Rough figures, taken from calculations and perturbed at random

approximate HSE06 hybrid DFT run on monoclinic HfO2 (P21/c), C on O's site next to interstitial Li (remark: at or just beyond a band edge in HSE06) finished: transition level (-1/-3) above E_v = 5.88 eV
approximate HSE06 hybrid DFT run on wurtzite GaN, pair made of substitutional carbon on the gallium site and a vacancy on the gallium sublattice finished: acceptor level (0/-1) above E_v = 1.88 eV
approximate HSE06 hybrid DFT run on β-Si3N4, pair made of substitutional magnesium on the silicon site and substitutional magnesium on the silicon site (remark: Mg_Si–Mg_Si(-4) may not be converged) finished: transition level (-3/-4) above E_v = 3.77 eV
approximate HSE06 hybrid DFT run on β-Ga2O3, pair made of substitutional lithium on the gallium site and substitutional tin on the gallium site finished: acceptor level (0/-1) above E_v = 1.5 eV
approximate HSE06 hybrid DFT run on monoclinic ZrO2, pair made of substitutional aluminum on the zirconium site and substitutional lanthanum on the zirconium site (remark: the host may rearrange around Al_Zr–La_Zr(0)) finished: transition level (0/-2) above E_v = 2.08 eV
approximate HSE06 hybrid DFT run on 4H-SiC, pair made of substitutional oxygen on the carbon site and substitutional titanium on the silicon site finished: acceptor level (0/-1) above E_v = 2.85 eV
approximate HSE06 hybrid DFT run on MgO (Fm-3m), Ti on Mg's site next to a vacancy of O finished: triple donor level (+3/+2) above E_v = 2.66 eV
approximate HSE06 hybrid DFT run on low quartz (SiO2), pair made of substitutional germanium on the silicon site and an oxygen self-interstitial finished: acceptor level (0/-1) above E_v = 4.02 eV
approximate HSE06 hybrid DFT run on zinc-blende SiGe (F-43m, cubic), pair made of substitutional boron on the germanium site and a fluorine interstitial defect, an ordered alloy (remark: B_Ge–F_i(0) can rearrange into a lower defect; B_Ge–F_i can rearrange into a lower defect) finished: transition level (0/-2) above E_v = 0.74 eV
approximate HSE06 hybrid DFT run on alpha-Al2O3, pair made of substitutional calcium on the aluminum site and a vacancy on the aluminum sublattice (remark: Ca_Al–v_Al(0) can rearrange into a lower defect; Ca_Al–v_Al(-1) can rearrange into a lower defect; Ca_Al–v_Al can rearrange into a lower defect) finished: acceptor level (0/-1) above E_v = 1.5 eV
approximate HSE06 hybrid DFT run on wurtzite AlN (P6_3mc, hexagonal), pair made of substitutional magnesium on the aluminum site and a vacancy on the aluminum sublattice (remark: Mg_Al–v_Al(-4) may not be converged; Mg_Al–v_Al can rearrange into a lower defect) finished: transition level (-3/-4) above E_v = 3.19 eV